Output of a DFT surrogate for real and hypothetical materials

Calculations on cubic ZnGa$_{2}$O$_{4}$ (100)/hexagonal TlInS$_{2}$ (10$\bar{1}$0) with ML-r²SCAN+rVV10 (remark: this method failed a lab check) yield a work of separation (WoS) of 1.09 J/m^2.